{"compound": "ZrIn₃Sn₇Se₁₃", "space_group": "Pnma", "method": "ML-r2SCAN+rVV10", "modulus of elasticity in shear [GPa]": 16.5}
{"compound": "C6H4Cu2N4S2", "space_group": "P21/c", "method": "ML-r2SCAN+rVV10", "modulus of elasticity in shear [GPa]": 8.2}
{"compound": "SnBr4·5H2O", "space_group": "C2/c", "method": "ML-r2SCAN+rVV10", "modulus of elasticity in shear [GPa]": 6.9}
{"compound": "ordered Hf₂Zr₀.₅Ti₀.₅Sc₂Ge₃", "space_group": "Cmcm", "method": "ML-r2SCAN", "modulus of elasticity in shear [GPa]": 75}